{"formula": "Ga₅Zn₃SrBa₄", "sg": "No. 12", "case": "(023) surface plane", "xc": "ML-DFT (r2SCAN)", "surface energy [J/m²]": 0.58}